Estimated by a model fitted to DFT

surrogate r2SCAN+rVV10 run on Co2MnGa (110) on CoSn2 (100) finished: work of separation = 2.24 J/m²
surrogate r2SCAN+rVV10 run on Pm (0001) on Zr3O (0001) finished: work of separation = 2.83 J/m²
surrogate r2SCAN+rVV10 run on ScPd3 (100) on ZnGa2Se4 (100) (remark: this method failed a lab check: work of separation) finished: work of separation = 1.66 J/m²
surrogate r2SCAN+rVV10 run on cubic C (100) on SrPo (100) finished: work of separation = 0.84 J/m²
surrogate r2SCAN+rVV10 run on V3Si (100) on LaNbO4 (110) (remark: this method failed a lab check: work of separation) finished: work of separation = 1.62 J/m²
surrogate r2SCAN+rVV10 run on Nb2Se3 (10-1) on hexagonal CdS (11-20) (remark: this method failed a lab check: work of separation) finished: work of separation = 0.36 J/m²
surrogate r2SCAN+rVV10 run on TaN (10-10) [P-62m] on ferroelectric orthorhombic HfO2 (110) (remark: this method failed a lab check: work of separation) finished: work of separation = 3.56 J/m²
surrogate r2SCAN+rVV10 run on Pt (110) on Ho (0001) finished: work of separation = 5.65 J/m²
surrogate r2SCAN+rVV10 run on WN (10-10) on TaIr3 (100) finished: work of separation = 3.63 J/m²
surrogate r2SCAN+rVV10 run on LaB6 (111) on Sr2Nb5O9 (001) finished: work of separation = 1.02 J/m²
surrogate r2SCAN+rVV10 run on Nb2AlC (0001) on PrMg (111) finished: work of separation = 2.89 J/m²
surrogate r2SCAN+rVV10 run on Pmmn Ag3Sn(100) on Pnnm InS(101) (remark: this method failed a lab check: work of separation) finished: work of separation = 0.79 J/m²
surrogate r2SCAN+rVV10 run on TiCoSb (110) on CuCrO2 (1-102) finished: work of separation = 1.51 J/m²
surrogate r2SCAN+rVV10 run on MoSi2 (110) on K2O (111) (remark: this method failed a lab check: work of separation) finished: work of separation = 0.69 J/m²
surrogate r2SCAN+rVV10 run on V3Sn (100) on LaPb3 (111) finished: work of separation = 1.93 J/m²
surrogate r2SCAN+rVV10 run on F-43m BAs(100) on P4/nmm PbBrF(001) finished: work of separation = 0.29 J/m²
surrogate r2SCAN+rVV10 run on monoclinic Ga2O3 (100) on CuAlTe2 (001) finished: work of separation = 0.25 J/m²
surrogate r2SCAN+rVV10 run on ThN (100) on Au (100) finished: work of separation = 2.64 J/m²
surrogate r2SCAN+rVV10 run on Ta (100) on BaAg2 (011) finished: work of separation = 1.85 J/m²
surrogate r2SCAN+rVV10 run on Co2MnSi (110) on orthorhombic CsPbBr3 (010) (remark: this method failed a lab check: work of separation) finished: work of separation = 0.87 J/m²
surrogate r2SCAN+rVV10 run on TaP (001) on AlNbO4 (20-1) (remark: this method failed a lab check: work of separation) finished: work of separation = 1.57 J/m²
surrogate r2SCAN+rVV10 run on Sb (0001) on ZrGe2 (001) finished: work of separation = 0.74 J/m²
surrogate r2SCAN+rVV10 run on PdGa (110) on Pt3Si (10-1) finished: work of separation = 3.29 J/m²
surrogate r2SCAN+rVV10 run on F-43m AlP(110) on Pnma LaRhO3(100) finished: work of separation = 2.63 J/m²